VB2O4 (C2/c) / ML-r²SCAN+U (remark: without LO-TO splitting) / maximum zone-center phonon frequency (no LO-TO splitting): 1111 cm-1
PbGa2O5 (Pnnm) / ML-r²SCAN (remark: without LO-TO splitting) / maximum zone-center phonon frequency (no LO-TO splitting): 768 cm-1
Ca5Ta4O15 (P-421m) / ML-HSE06 (remark: without LO-TO splitting) / maximum zone-center phonon frequency (no LO-TO splitting): 927 cm-1
Fe2Ca3O6 (I4/mmm) / ML-PBEsol+U (remark: without LO-TO splitting) / maximum zone-center phonon frequency (no LO-TO splitting): 695 cm-1
Be2TeO (I-42d) / ML-r²SCAN (remark: without LO-TO splitting) / maximum zone-center phonon frequency (no LO-TO splitting): 756 cm-1
HgZn4S5 (P3m1) / ML-r²SCAN (remark: without LO-TO splitting) / maximum zone-center phonon frequency (no LO-TO splitting): 366 cm-1
HgMg2BiNa7TeO12 (P2) / ML-r²SCANh (remark: without LO-TO splitting) / maximum zone-center phonon frequency (no LO-TO splitting): 646 cm-1
ZnBa2TeO6 (Fm-3m) / ML-HSE06 (remark: without LO-TO splitting) / maximum zone-center phonon frequency (no LO-TO splitting): 721 cm-1
Y2Ba3O12 (P1) / ML-r²SCAN (remark: without LO-TO splitting) / maximum zone-center phonon frequency (no LO-TO splitting): 1028 cm-1
Zr3NaTe6 (P-3m1) / ML-r²SCAN (remark: without LO-TO splitting) / maximum zone-center phonon frequency (no LO-TO splitting): 214 cm-1
GaMg2CuSe4 (I-42m) / ML-r²SCAN+rVV10 (remark: without LO-TO splitting) / maximum zone-center phonon frequency (no LO-TO splitting): 301 cm-1
Cu2InAlO6 (Cmmm) / ML-r²SCAN+U (remark: without LO-TO splitting) / maximum zone-center phonon frequency (no LO-TO splitting): 733 cm-1
Rh6MnMo5 (Cmmm) / ML-r²SCAN (remark: without LO-TO splitting) / maximum zone-center phonon frequency (no LO-TO splitting): 253 cm-1
Mg10Te2PtPb2Se10 (P1) / ML-r²SCAN+rVV10 (remark: without LO-TO splitting) / maximum zone-center phonon frequency (no LO-TO splitting): 317 cm-1
ZrLiON (Cmcm) / ML-r²SCAN (remark: without LO-TO splitting) / maximum zone-center phonon frequency (no LO-TO splitting): 778 cm-1
SnMg2SiP4 (I-4) / ML-r²SCAN (remark: without LO-TO splitting) / maximum zone-center phonon frequency (no LO-TO splitting): 448 cm-1